Predictions of a model fitted to DFT for materials that may not exist (not simulated directly)

| crystal | space group | case | method | remark | IP [eV] |
|---|---|---|---|---|---|
| TiNiF$_6$ | R-3 | (0001)-oriented surface, from the bulk band edges | ML-HSE06 hybrid DFT | - | 11.0 |
| K$_2$SiS$_4$ | C2 | (010)-oriented surface, from the bulk band edges | ML-HSE06 hybrid DFT | - | 5.2 |
| VSrHTeO$_6$ | P2$_1$/c | (010)-oriented surface, from the bulk band edges | ML-HSE06 hybrid DFT | - | 7.6 |
| GaB$_3$O$_6$ | P-1 | (100)-oriented surface, from the bulk band edges | ML-HSE06 hybrid DFT | - | 9.1 |
| VBiSrO$_5$ | P-1 | (101)-oriented surface, from the bulk band edges | ML-HSE06 hybrid DFT | - | 6.4 |
| La$_3$SeO$_9$B | P6$_3$ | (10-10)-oriented surface, from the bulk band edges | ML-HSE06 hybrid DFT | - | 7.4 |
| KNa<sub>2</sub>TbPr<sub>3</sub>AuO<sub>8</sub> | C2/c | (110) slab, from the bulk band edges | ML-HSE06 hybrid DFT | 4f levels left out | 4.5 |
| HgBi$_2$Se$_4$ | C2/m | (31-2)-oriented surface, from the bulk band edges | ML-r2SCAN+rVV10 | - | 5.4 |
| Ba2AlWO6 | P21/c | (010) surface, from the bulk band edges | ML-HSE06 hybrid DFT | - | 3.9 |
| SnZnS$_2$ | P6$_3$mc | (21-30)-oriented surface, from the bulk band edges | ML-HSE06 hybrid DFT | - | 5.3 |
| sodium lutetium sulfide | R-3m | (10-14)-oriented surface, from the bulk band edges | ML-HSE06 hybrid DFT | - | 5.8 |
| SiOF$_2$ | Pnna | (121)-oriented surface, from the bulk band edges | ML-HSE06 hybrid DFT | - | 11.0 |
| CuCa$_2$P$_2$O$_8$ | P-1 | (011)-oriented surface, from the bulk band edges | ML-r2SCAN meta-GGA | - | 5.7 |
| ordered CsIn$_{0.5}$Al$_{0.5}$F$_3$ | Fm-3m | (100)-oriented surface, from the bulk band edges | ML-HSE06 hybrid DFT | - | 5.4 |
| ZnAg$_2$GeS$_4$ | I-4 | (100)-oriented surface, from the bulk band edges | ML-HSE06 hybrid DFT | - | 7.1 |
| TiGa$_2$KSbO$_8$ | P4$_2$/m | (110)-oriented surface, from the bulk band edges | ML-r2SCAN meta-GGA | - | 5.8 |